| formula | space group | case | functional | ionization potential [eV] |
|---|---|---|---|---|
| Sr2BiTaO6 | #148 | (11-20) surface plane | ML-r2SCAN+rVV10 | 5.68 |
| Na3BeZn2P3 | #63 | (110) surface plane | ML-r2SCAN meta-GGA | 3.64 |
| CePu4O10 | I4/mmm | (100) surface | ML-r2SCAN meta-GGA | 5.04 |
| SrGaSbO5 | #2 | (100) surface plane | ML-r2SCAN meta-GGA | 6.39 |
| ZnAl2SiN4 | #121 | (102) surface plane | ML-r2SCAN meta-GGA | 5.41 |
| Bi7RhO12 | #15 | (111) surface plane | ML-r2SCAN meta-GGA | 3.94 |
| RbTaSi2O7 | #100 | (201) surface plane | ML-r2SCAN meta-GGA | 5.74 |
| K3Ag(SCN)4 | P21/c | (110) surface | ML-r2SCAN meta-GGA | 5.57 |
| CuZn2GaTe4 | #17 | (201) surface plane | ML-r2SCAN meta-GGA | 5.00 |
| Mg2SnTa2O9 | C2/c | (100) surface | ML-r2SCAN meta-GGA | 6.38 |
| Na2Zr7N10 | #12 | (001) surface plane | ML-r2SCAN meta-GGA | 2.99 |
| silver chromate | #141 | (001) surface plane | ML-r2SCAN+U+rVV10 | 6.43 |
| LiBa3Sc2InP2O5 | #119 | (116) surface plane | ML-r2SCAN meta-GGA | 3.06 |
| Na6Sb2O | #15 | (111) surface plane | ML-r2SCAN+rVV10 | 2.62 |
| Ca3GeTa2O9 | #14 | (120) surface plane | ML-r2SCAN meta-GGA | 5.01 |
| MnTaO3 | #2 | (102) surface plane | ML-r2SCAN meta-GGA | 4.08 |
| KGa3Ge8As6 | Pnma | (001) surface | ML-r2SCAN meta-GGA | 2.86 |
| YAl3O6 | #7 | (010) surface plane | ML-r2SCAN meta-GGA | 6.40 |
| ordered Mg0.5Zn0.5SiN2 | #7 | (10-1) surface plane | ML-r2SCAN meta-GGA | 4.97 |
| ordered Sn0.5Si0.5Se2 | #4 | (100) surface plane | ML-r2SCAN+D4 | 6.00 |
| FrSnBr3 | #221 | (110) surface plane | ML-r2SCAN meta-GGA | 5.04 |
| Na3Sb | P63/mmc | (10-13) surface | ML-r2SCAN+rVV10 | 2.92 |
| Sr9Ga27B3As26N10 | #2 | (110) surface plane | ML-r2SCAN+rVV10 | 4.55 |
| Ba3Mg6Ti3Al2O18 | #139 | (001) surface plane | ML-r2SCAN meta-GGA | 4.04 |